- ScRh3 [R-3m], Sc–Rh exchange defect, charge: 0: ML-r²SCAN energy cost of swapping two nearby atoms 1.25 eV
- TiTeSe [C2/m], Se–Te exchange defect, charge: 0: ML-r2SCAN+rVV10 energy cost of swapping two nearby atoms 0.25 eV
- CuInVO5 [P2_1/c], In–V exchange defect, charge: 0: ML-r²SCAN energy cost of swapping two nearby atoms 2.79 eV
- NbOF3 [P21/c], F and O on each other's sites, charge: 0: ML-r2SCAN+rVV10 energy cost of swapping two nearby atoms 0.38 eV